A fitted model's guesses for real and hypothetical materials.

With ML-r2SCAN+rVV10, we obtain for Bi4AgSc2 (space group P2/m) a highest plasma frequency of 5.63 eV.

With ML-DFT (r2SCAN), we obtain for Rh6FeCr (space group P4/mmm) a highest plasma frequency of 5.75 eV.

With ML-DFT (r2SCAN), we obtain for V2PtTe4 (space group C2/m) a highest plasma frequency of 2.13 eV.

Calculations on Sr2Sc2Fe3B8Ir9 (space group P-3m1) with ML-DFT (r2SCAN) yield a highest plasma frequency of 2.27 eV.

With ML-DFT (r2SCAN), we obtain for IrY3C4 (space group C2/m) a highest plasma frequency of 2.63 eV.

With ML-DFT (r2SCAN), we obtain for Al7ZnSn2 (space group P-4m2) a highest plasma frequency of 8.82 eV.

With ML-DFT (r2SCAN), we obtain for Ni6Fe4InZn3Al2 (space group P63/mmc) a highest plasma frequency of 4.12 eV.

Calculations on Al5InTi6 (space group Immm) with ML-DFT (r2SCAN) yield a highest plasma frequency of 4.01 eV.

With ML-DFT (r2SCAN), we obtain for Hf2TaTiN2 (space group P2/m) a highest plasma frequency of 4.62 eV.

Calculations on Al3NiSc (space group Pnma) with ML-DFT (r2SCAN) yield a highest plasma frequency of 4.88 eV.

Calculations on CuPt2Pd8 (space group C2/m) with ML-DFT (r2SCAN) yield a highest plasma frequency of 4.71 eV.

With ML-DFT (r2SCAN), we obtain for SbAu2Ge (space group R-3m) a highest plasma frequency of 8.63 eV.

Calculations on SnMn4S8 (space group R-3m) with ML-DFT (r2SCAN) yield a highest plasma frequency of 2.16 eV.

Calculations on IrTi4N3 (space group P63/mmc) with ML-DFT (r2SCAN) yield a highest plasma frequency of 4.48 eV.

With ML-DFT (r2SCAN), we obtain for Y2InPt3Si4 (space group P-4m2) a highest plasma frequency of 5.14 eV.

Calculations on HfCo4Al3 (space group P4/mmm) with ML-DFT (r2SCAN) yield a highest plasma frequency of 4.18 eV.

With ML-DFT (r2SCAN), we obtain for Ag5Zn3Sr15 (space group I4/mmm) a highest plasma frequency of 2.18 eV.

Calculations on Ba5La2Al11Pd3Au (space group P3m1) with ML-DFT (r2SCAN) yield a highest plasma frequency of 2.65 eV.

Calculations on TiMnSi2Mo2 (space group Pmmm) with ML-DFT (r2SCAN) yield a highest plasma frequency of 2.88 eV.

With ML-DFT (r2SCAN), we obtain for Sc3Sr5 (space group Cmmm) a highest plasma frequency of 1.83 eV.

Calculations on V3WCo2 (space group Cmmm) with ML-DFT (r2SCAN) yield a highest plasma frequency of 3.48 eV.

With ML-DFT (r2SCAN), we obtain for Ru2NbY2 (space group C2/c) a highest plasma frequency of 3.14 eV.

Calculations on Ba3Pd8Sn (space group R3m) with ML-DFT (r2SCAN) yield a highest plasma frequency of 2.16 eV.

With ML-DFT (r2SCAN), we obtain for In3Cs5 (space group P63/mcm) a highest plasma frequency of 1.13 eV.

Calculations on DyPdSb (space group Pmmn) with ML-DFT (r2SCAN) yield a highest plasma frequency of 1.35 eV.

Calculations on Rh9Ir6Fe15Al10 (space group P-3m1) with ML-DFT (r2SCAN) yield a highest plasma frequency of 3.76 eV.

Calculations on SrSiIn2 (space group P4/mmm) with ML-DFT (r2SCAN) yield a highest plasma frequency of 6.55 eV.

Calculations on Ti3CuSe6 (space group R-3) with ML-DFT (r2SCAN) yield a highest plasma frequency of 2.50 eV.

With ML-DFT (r2SCAN), we obtain for ScRh4PdGa2 (space group P4/mmm) a highest plasma frequency of 3.08 eV.

With ML-DFT (r2SCAN), we obtain for InMgY (space group P63/mmc) a highest plasma frequency of 3.69 eV.

Calculations on Ac2ZrTaN4 (space group P2/m) with ML-DFT (r2SCAN) yield a highest plasma frequency of 5.08 eV.

Calculations on Al5Ag3Ba2 (space group I4/mcm) with ML-DFT (r2SCAN) yield a highest plasma frequency of 4.01 eV.